Machine-learning estimates, not calculations

{"formula": "InGaZnO4", "sg": "P2/m", "case": "one Sc atom in place of a host Ga atom paired with the Ga monovacancy at nearest-neighbour distance, an ordered alloy", "xc": "surrogate HSE06", "remark": "shallow levels aren't counted", "transition level above valence band (0/-3) [eV]": 1.66}
{"formula": "Sc2O3", "case": "B_Sc–V_Sc pair with charge -3, bixbyite", "xc": "surrogate r2SCAN", "diffusion barrier [eV]": 2.26}
{"formula": "zinc-blende ZnTe", "case": "first-neighbour pair formed by the Ti-on-Zn substitution and one Zn atom in an interstitial position", "xc": "ML-HSE06", "binding energy for E_F pinned at the conduction band's bottom [eV]": 0.57}
{"formula": "zinc-blende GaP", "sg": "F-43m", "case": "substitutional Ti on the Ga site and In occupying one Ga site on neighbouring sites", "xc": "surrogate HSE06", "neutral binding energy [eV]": 0.06}